Estimated by a model fitted to DFT

At the ML-predicted r2SCAN+rVV10 level, a cubic cadmium selenide (110)/sodium peroxide (10-10) junction shows a work of separation of 1.09 J m⁻².
According to ML-predicted r2SCAN+rVV10, a hafnium(10-10)/yttrium monosilicide (111) junction has a work of separation of 2.77 J m⁻².
According to ML-predicted r2SCAN+rVV10, P42/mnm NiF2(100) on Pnma LaGaO3(100) has a work of separation of 1.8 J m⁻².
At the ML-predicted r2SCAN+rVV10 level, Cmcm TaB(010) on Fm-3m NbN(100) shows a work of separation of 5.93 J m⁻².